{"formula": "Mg4TeSe2S", "sg": "I-42m", "case": "S vacancy, in the growth that favours it most", "xc": "ML-r²SCAN+rVV10 with HSE06 band edges", "remark": "further charges may be stable", "formation energy with Fermi level in mid gap [eV]": 1.36}
{"formula": "AgGaSe2", "sg": "I-42d", "case": "Mg on Ga's site, in the growth that favours it most", "xc": "ML-r²SCAN with HSE06 band edges", "remark": "further charges may be stable", "formation energy with Fermi level in mid gap [eV]": 0.30}
{"formula": "Tl2O2Te", "sg": "C2/c", "case": "interstitial tellurium (Te_i), under the most favorable growth conditions for the defect", "xc": "ML-r²SCAN+rVV10 with HSE06 band edges", "remark": "further charges may be stable", "formation energy with Fermi level in mid gap [eV]": 2.10}
{"formula": "beryllium aluminate", "sg": "Imma", "case": "arsenic on the oxygen site (AsO)", "xc": "an ML model of the study of a defect (r²SCAN, against HSE06's band edges)", "remark": "further charges may be stable", "defect's formation energy in mid-gap, under the growth that favours it [eV]": 6.03}